stack with a mixed oxide of boron (50%) and titanium (50%) between amorphous SiO2 and amorphous HfO2; ML-r2SCAN meta-GGA (remark: a learned potential made the glass; this method failed a lab check; the HfO2 is largely crystalline); shift in threshold voltage: -0.112 V